Estimated by a model fitted to DFT

Crystal; System; Functional; Result
4H-SiC; gallium atom occupying a carbon site paired with a lithium atom at an interstitial site; ML-predicted HSE06; E_B (neutral) 3 eV
monoclinic hafnium dioxide; interstitial vanadium paired with a missing O atom; ML-estimated HSE; binding energy for E_F at the CBM (positive = bound) 1.34 eV